| Compound | Method | Remark | Barrier height ΦBn [eV] |
|---|---|---|---|
| monolayer SnSe on Sn(101) | ML-r2SCAN+rVV10 with HSE06 band edges | this method failed a lab check | 0.74 |
| Cd(0001)/1L-MoSSe (S side down) | ML-r2SCAN+rVV10 with HSE06 band edges | this method failed a lab check | 0.17 |
| TiN(110)/1L-SnSe₂ | ML-r2SCAN+rVV10 with HSE06 band edges | this method failed a lab check | 0.12 |
| Ni(100)/1L-Sb₂Te₃ | ML-r2SCAN+rVV10 with HSE06 band edges | this method failed a lab check | -0.18 |
| PdBi₂/1L-ZrNCl | ML-r2SCAN+rVV10 with HSE06 band edges | this method failed a lab check | 0.14 |
| TaN(100)/1L-GaTe | ML-r2SCAN+rVV10 with HSE06 band edges | this method failed a lab check | 0.47 |
| Au(111)/1L-Bi₂Te₃ | ML-r2SCAN+rVV10 with HSE06 band edges | this method failed a lab check | -0.60 |
| RuO₂(110)/1L-WSe₂ | ML-r2SCAN+rVV10 with HSE06 band edges | this method failed a lab check | 1.63 |
| IrO₂(110)/1L-PdSe₂ | ML-r2SCAN+rVV10 with HSE06 band edges | this method failed a lab check | 1.27 |
| TiS₂/1L-MoSi₂N₄ | ML-r2SCAN+rVV10 with HSE06 band edges | this method failed a lab check | 1.94 |
| 1T-TaSe₂/1L-InSe | ML-r2SCAN+rVV10 with HSE06 band edges | this method failed a lab check | 0.84 |
| Bi(011̄2)/1L-BiOCl | ML-r2SCAN+rVV10 with HSE06 band edges | this method failed a lab check | -0.22 |
| Pd(111)/1L-InSe | ML-r2SCAN+rVV10 with HSE06 band edges | this method failed a lab check | 0.65 |
| Ru(112̄0)/1L-InSe | ML-r2SCAN+rVV10 with HSE06 band edges | this method failed a lab check | 1.03 |
| RhTe₂/1L-MoSe₂ | ML-r2SCAN+rVV10 with HSE06 band edges | this method failed a lab check | 0.99 |
| TiN(110)/1L-WSe₂ | ML-r2SCAN+rVV10 with HSE06 band edges | this method failed a lab check | 0.41 |
| Ti₂CCl₂/1L-ZrS₃ | ML-r2SCAN+rVV10 with HSE06 band edges | this method failed a lab check | 0.23 |
| Al(110)/1L-α-In₂Se₃ (octahedral In down) | ML-r2SCAN+rVV10 with HSE06 band edges | this method failed a lab check | -0.34 |
| Tl(0001)/1L-WSSe (S side down) | ML-r2SCAN+rVV10 with HSE06 band edges | this method failed a lab check | 0.21 |
| graphite/1L-MoSSe (S side down) | ML-r2SCAN+rVV10 with HSE06 band edges | this method failed a lab check | 0.21 |
| monolayer BiOCl on Au(110) | ML-r2SCAN+rVV10 with HSE06 band edges | this method failed a lab check | -0.09 |
| Sb(011̄2)/1L-GeSe | ML-r2SCAN+rVV10 with HSE06 band edges | this method failed a lab check | 1.02 |
| Cu₃Au(111)/1L-WSSe (Se side down) | ML-r2SCAN+rVV10 with HSE06 band edges | this method failed a lab check | 0.91 |
| IrO₂(110)/1L-MoTe₂ | ML-r2SCAN+rVV10 with HSE06 band edges | this method failed a lab check | 1.27 |
| monolayer GaSe on AuAl2(111) | ML-r2SCAN+rVV10 with HSE06 band edges | this method failed a lab check | 0.74 |
| monolayer PtTe2 on NiAl(110) | ML-r2SCAN+rVV10 with HSE06 band edges | this method failed a lab check | 0.86 |
| monolayer HfS2 on V(110) | ML-r2SCAN+rVV10 with HSE06 band edges | this method failed a lab check | 0.50 |
| monolayer GeSe on NiSi2(111) | ML-r2SCAN+rVV10 with HSE06 band edges | this method failed a lab check | 1.02 |
| CuZn(110)/1L-ZrNCl | ML-r2SCAN+rVV10 with HSE06 band edges | this method failed a lab check | 0.26 |
| HfTe₂/1L-GeS | ML-r2SCAN+rVV10 with HSE06 band edges | this method failed a lab check | 1.72 |
| Sc(0001)/1L-InSe | ML-r2SCAN+rVV10 with HSE06 band edges | this method failed a lab check | 0.91 |
| Os(0001)/1L-GaTe | ML-r2SCAN+rVV10 with HSE06 band edges | this method failed a lab check | 0.74 |